A fitted model's guesses for possibly hypothetical materials (not simulated directly):

Crystal, Symmetry, Case, Functional, Remark, Result
MoSrAs2, I-42d, -, ML-r²SCAN+rVV10, -, predicted band-gap energy 0.00 eV
MgN, Pnma, -, "ML-r²SCAN, quasi-harmonic to first order", -, r²SCAN orientation-averaged coefficient of linear thermal expansion at 300 K 10.6 ppm/K
non-crystalline Hf0.7Zr0.12Al0.1Nb0.08O1.99, -, -, ML-r²SCAN+rVV10, a learned potential made the glass, elastic modulus (E) 144 GPa
non-crystalline Ge31P11S58, -, -, ML-hybrid DFT (HSE06), a learned potential made the glass, predicted electronic band gap ignoring tail states 2.69 eV
Zn6CuNi, I4/mmm, -, ML-DFT (r2SCAN), -, E_form -0.10 eV/atom
LuI3, R-3c, (10-10) surface, ML-r²SCAN+rVV10, -, ionisation energy 6.69 eV
bilayer VF4, -, -, ML-r²SCAN+rVV10, this method failed a lab check, work of adhesion (W_ad) 0.268 J/m2
Pt(100) (Fm-3m)/Th3Sb4(110) (I-43d) stack, -, -, ML-r²SCAN+rVV10, this method failed a lab check, ideal work of separation (W_sep) 3.83 J/m2
interface of In0.625Ga0.375As0.25P0.75 with In0.6875Al0.3125As0.125P0.875 on GaAs(001), -, -, ML-HSE06+SOC, this method failed a lab check, conduction band offset (In0.6875Al0.3125As0.125P0.875 relative to In0.625Ga0.375As0.25P0.75) 0.33 eV
amorphous As70Bi25Ge5 oxide, -, -, ML-r²SCAN+rVV10, a learned potential made the glass, elastic modulus (E) 45.5 GPa
AuCu3 contact to 6H-SiC(000-1), -, -, ML-r²SCAN with HSE06 band edges, this method failed a lab check, electron barrier height 1.15 eV
Zn2Au6Pt, P4_2/mnm, -, ML-DFT (r2SCAN), -, shear modulus μ 26.9 GPa
Au2Be2Rb3F13, P-1, -, ML-DFT (r2SCAN), -, conduction-band effective mass 15.3 mₑ
Hf2Y3Ge3, P6_3/mcm, -, ML-DFT (r2SCAN), -, B_0 94 GPa
RhBiO2F2 (10-14), R3m, -, ML-DFT (r2SCAN), -, E_surf 0.91 J/m2
BiIr2Ca6, Immm, "migration of the Ca vacancy, path: the easiest", ML-r²SCAN on a learned potential's paths, -, migration barrier E_m 0.53 eV
SnMnAg2Te4, Pmn2_1, T = 300 K, ML-DFT (r2SCAN), -, lattice thermal conductivity κ_pure of isotopically pure material 1.06 W m⁻¹ K⁻¹
lutetium gallium garnet (Lu3Ga5O12), Ia-3d, antisite Ga on the Lu sublattice (GaLu), ML-DD-RSH-CAM, further charges may be stable, (+/0) donor level above the valence band 1.68 eV
GaYP2Se6, R3, -, ML-DFT (r2SCAN), -, shear modulus μ 8.2 GPa
Ba2ZrS4(001) (I4/mmm)/ZrSiS(001) (P4/nmm) stack, -, -, ML-r²SCAN+rVV10, this method failed a lab check, ideal work of separation (W_sep) 0.47 J/m2
KTlSn2S3, P63mc, -, ML-r²SCANh, -, optical permittivity ε_opt 7.14
Tc3Ti5Sr8O24, Pmmm, -, ML-r²SCAN+U, -, E_form -3.09 eV/atom
non-crystalline Al0.55Ba0.28Hf0.17O1.445, -, -, ML-r²SCAN+rVV10, a learned potential made the glass, mass density 4.91 g/cm³
WSr3N4 (021), Pbca, -, ML-DFT (r2SCAN), -, ionisation energy 2.64 eV
TiPtGe, F-43m, "Fe on Ge's site, in the growth that favours it most", ML-r²SCAN with HSE06 band edges, further charges may be stable, E_form (E_F at midgap) 1.75 eV
SnAg2CdSb2Te6, P1, -, ML-r²SCAN+rVV10, -, m_h* 0.34 mₑ
Pt2MnSc, I4/mmm, -, ML-DFT (r2SCAN), -, E_form -1.01 eV/atom
FeW2Ge6, Immm, -, ML-DFT (r2SCAN), -, plasma energy 2.36 eV
"interface between RuZr and a-Al2O3, with 4.5 interfacial O atoms per nm²", -, -, ML-DFT (r2SCAN), a learned potential made the glass; this method failed a lab check, "Φ_m,eff 3.98 eV"
InSr3N3, P6_3/m, -, ML-DFT (r2SCAN), -, "isotropic average of the lattice thermal conductivity tensor at 300 K without isotopic disorder (phonon Boltzmann equation, r2SCAN meta-GGA) 4.2 W m⁻¹ K⁻¹"
Fm-3m BaF2(111) on Pnma PdSi(101), -, -, ML-r²SCAN+rVV10, this method failed a lab check, ideal work of separation (W_sep) 0.63 J/m2
PbSiO3, Cmc21, temperature: 300, ML-DFT (r2SCAN), -, "isotropic average of the lattice thermal conductivity tensor at 300 K without isotopic disorder (phonon Boltzmann equation, r2SCAN meta-GGA) 1.72 W m⁻¹ K⁻¹"